# Predictions of a model fitted to DFT for known or invented materials

| crystal | space group | method | electron effective mass [m₀] |
|---|---|---|---|
| Ga4Y2Sr6O15 | P2/c | ML-r²SCAN, without spin-orbit coupling, over all directions | 0.43 |
| CrMg6O8 | Fm-3m | ML-r²SCAN+U | 5.9 |
| C11H10O3N2S | Cm | ML-r²SCAN+rVV10 | 6.7 |
| TlSr2YMo2O7 | P4/mmm | ML-DFT-r2SCAN | 0.58 |
| TiNi7O16 | P-3m1 | ML-r²SCAN+U | 1.36 |
| RhIn3K3O8 | R-3m | ML-DFT-r2SCAN | 3.5 |
| Th4CeO10 | I4/mmm | ML-DFT-r2SCAN | 14.7 |
| Ho2GeCl2 | P-3m1 | ML-r²SCAN+rVV10 | 0.33 |
| BiScTe | Pca2_1 | ML-r²SCAN+rVV10 | 0.44 |
| Mn3Sb4O6Cl6 | I-43m | ML-r²SCAN+U | 1.59 |
| PBrCl4 | P4/nmm | ML-r²SCAN+rVV10 | 1.29 |
| CaNi2P2O8 | P-1 | ML-r²SCAN+U | 24.2 |